Approximate values from a learned model for materials that may not exist:

rhombohedral Zn₄NiO₅ in R3m was studied in ML-r2SCAN+U, where its hole mass equals 2.92 m_e. Within ML-r2SCAN, amorphous Zr53H47 oxide (remark: a learned potential made the glass) is found to have a static dielectric constant of 17.8. Within ML-r2SCAN, Mn3FeRh4PdSb3 in Pmm2 is found to have a predicted band gap of 0.00 eV. rhombohedral NaPSe₂ in R3̄m was studied in ML-DD-r2SCANH with spin-orbit coupling, where its predicted band gap equals 1.34 eV. Within ML-r2SCAN, a-B₂O₃-Nb₂O₅-GeO₂ (molar ratio 63.4:15.2:21.4) (remark: a learned potential made the glass) is found to have a static dielectric constant of 5.82. Within ML-r2SCAN+rVV10, the (101̄2) face of trigonal Y₂In₂SeS₄ in P3̄m1 is found to have a surface energy of 0.59 J/m². Within ML-r2SCAN, tetragonal LaIr₄In₆ in I4mm is found to have a predicted band gap of 0.00 eV. Within ML-HSE06, monoclinic ZrZn₂CuPdF₁₀ in P2₁ is found to have a predicted band gap of 2.34 eV. Within ML-r2SCAN, the (101̄1) face of hexagonal MoPt₂B₂ in P6₃/mmc is found to have a work function of 5.01 eV. Within ML-r2SCAN, the (101) face of tetragonal IrIn₆Au₁₂ in I4/m is found to have a work function of 4.55 eV. Within ML-r2SCAN, cubic Nb₃AuZn in P2₁3 is found to have a plasma frequency of 2.72 eV. the 6H-SiC(0001̄)–TiAl₂ interface was studied in ML-r2SCAN with HSE06 band edges (remark: this method failed a lab check), where its electron barrier equals 1.39 eV. The (112) face of orthorhombic Ti₁₂Al₃Ge in Pmmm was studied in an ML model of the study of adsorption in HSE06 (starting from r2SCAN's structures), where its adsorption energy of CO by HSE06 equals -3.42 eV. a-LuO₀.₈₆N₀.₄₂ was studied in ML-r2SCAN+rVV10 (remark: a learned potential made the glass), where its density equals 9.54 g/cm³. Within an ML model of a learned potential, amorphous Ga60Y40 oxide is found to have a density of 4.65 g/cm³. Within ML-r2SCAN, crystalline La3TaC4 on amorphous Al2O3 (remark: a learned potential made the glass; this method failed a lab check) is found to have an effective work function of 3.40 eV.